Machine-learning estimates, not calculations

monoclinic HfO2 (P21/c), complex of Nb substituting for Hf and Ti replacing a Hf atom by estimated HSE06 (remark: shallow levels aren't counted) → thermodynamic +1/0 level above the valence band 3.48 eV
beta-SiC, Te-on-Si substitution as a nearest neighbour of the C-on-Si substitution by ML-HSE06 (remark: shallow levels aren't counted) → transition level above valence band (+2/+1) 2 eV
monoclinic ZrO2, single Li atom replacing Zr adjacent to an interstitial H atom by ML-predicted HSE06 (remark: shallow levels aren't counted) → +1/0 charge-state transition energy above the VBM 0.8 eV